Properties predicted by machine learning for materials that may not exist (not simulated directly)

cubic SrCs2GeCl6 (Fm-3m) was studied in ML-r²SCAN+rVV10, where its electron effective mass m* equals 0.68 m₀.

Within ML-HSE06 with spin-orbit coupling where it matters, over all directions, Mg3MnO4 (Pmmm) (carriers: electrons) is found to have an electron effective mass m* of 0.36 m₀.

Within ML-r²SCAN+rVV10, tetragonal ZnMgK2H2F4 (I4/mmm) is found to have an electron effective mass m* of 0.66 m₀.

orthorhombic InSi3N5 (Imm2) was studied in ML-r2SCAN, where its electron effective mass m* equals 0.45 m₀.

Mg3Sr2NpSe6 (C2/m) was studied in ML-r²SCAN+rVV10, where its electron effective mass m* equals 1.76 m₀.

Within ML-r²SCAN+rVV10, triclinic In2Na2K8OS7 (P1) is found to have an electron effective mass m* of 0.39 m₀.

K2Sc2SnSe6 (P1) was studied in ML-r²SCAN+rVV10, where its electron effective mass m* equals 0.83 m₀.

triclinic InRbSe2 (P-1) was studied in ML-r²SCAN+rVV10, where its electron effective mass m* equals 0.29 m₀.

Within ML-r²SCAN+rVV10, monoclinic RhAlCl6 (C2) is found to have an electron effective mass m* of 3.7 m₀.

cubic CdBa3S4 (Pm-3m) was studied in ML-r²SCAN+rVV10, where its electron effective mass m* equals 0.256 m₀.

Within ML-r2SCAN, monoclinic V2CuAg5O8 (Cm) is found to have an electron effective mass m* of 1.41 m₀.

tetragonal NiZnCs2F6 (P4/mmm) was studied in ML-r²SCAN+U, where its electron effective mass m* equals 3.8 m₀.